Estimated by a model fitted to DFT

With estimated r2SCAN+rVV10, we obtain for Pm-3m ScPd3(110) on Immm Nb3B4(001) a work per unit area to separate the interface into two free surfaces of 3.99 J/m².
With estimated r2SCAN+rVV10, we obtain for YbPd(111) (Pm-3m) on top of Fe3Al(100) (Fm-3m) a work per unit area to separate the interface into two free surfaces of 2.88 J/m².
With estimated r2SCAN+rVV10, we obtain for the Sb(0001)/Ga2O3(11−20) (corundum structure) interface (remark: this method failed a lab check: a work of adhesion's change between two substrates) a reversible work per unit area to separate the interface into two free surfaces of 0.45 J/m².
With estimated r2SCAN+rVV10, we obtain for Ac(100) (Fm-3m) on top of VB(010) (Cmcm) a work per unit area to separate the interface into two free surfaces of 2.37 J/m².